Crystal & Space group & Case & Functional & Remark & Result \\
\hline
tetragonal BaKO$_{6}$ScW & P4$_{2}$/mmc & - & ML-r²SCAN & - & K$_{0}$ 161 GPa \\
β-Al$_{x}$In$_{1-x}$GaO$_{3}$ (x = 0.5)–β-(Al$_{x}$Ga$_{1-x}$)$_{2}$O$_{3}$ (x = 0.125) heterointerface, coherently strained to (010)-oriented β-Al$_{1.25}$In$_{0.5}$Ga$_{0.25}$O$_{3}$ & - & - & an ML model of a dielectric-dependent hybrid + spin-orbit coupling & this method failed a lab check & CBO (second layer − the first layer) 0.3 eV \\
cubic C (111) on orthorhombic ScAlN$_{2}$ (100) [wurtzite (11-20)] & - & - & ML-r2SCAN+rVV10 with HSE06 band edges & - & VBO (film − the substrate) 1.1 eV \\
monoclinic Hf$_{6}$Ir$_{5}$Nb & P2/m & - & ML-r²SCAN & - & K$_{0}$ 208 GPa \\
La4AuTe3 & Pm-3m & neutral Te vacancy, Te-rich & ML-r²SCAN & - & formation energy 4.5 eV \\
orthorhombic KNpSe$_{3}$Zn & Cmcm & neutral $\mathrm{V_{Se}}$ defect, under selenium-rich conditions & ML-r2SCAN+rVV10 & - & formation energy 3.5 eV \\
cubic K$_{2}$Ni$_{2}$O$_{3}$ & I2$_{1}$3 & - & ML-r2SCAN+U & - & estimated energy band gap 1.9 eV \\
rhombohedral Au$_{3}$Cu$_{2}$Sc$_{2}$Sn & R3 & - & ML-r²SCAN & - & free-carrier plasma frequency 3.4 eV \\